Crystal  Symmetry  Functional  Result
Dy2RhAl4Si2  I4/mmm, no. 139  ML-r²SCAN  plasma frequency 3.5 eV
ordered HfGe0.5Si1.5  Amm2, no. 38  ML-r²SCAN  r2SCAN plasma frequency 4.0 eV
Sr4IrGa3  Pmm2, no. 25  ML-r²SCAN  plasma frequency 2.8 eV
LaYSc2Co  P4/mmm, no. 123  ML-r²SCAN  plasma frequency 3.0 eV
La2CoCu3  Cm, no. 8  ML-r²SCAN  plasma frequency 2.3 eV
La2IrC  Pnma, no. 62  ML-r²SCAN  plasma frequency 2.2 eV
YGa3Al8  R3m  ML-r²SCAN  plasma frequency 6.5 eV
Mg6Zn23  Fm-3m, no. 225  ML-r²SCAN  plasma frequency 4.7 eV
CuRhTeO6  C2/c, no. 15  ML-r2SCAN+U  plasma frequency 0.9 eV
Zr2VC3  Immm  ML-r²SCAN  plasma frequency 4.0 eV
BaAgGa2Al  I-4m2  ML-r²SCAN  plasma frequency 4.8 eV
Ba2Ir6BSb  R-3m, no. 166  ML-r²SCAN  plasma frequency 2.4 eV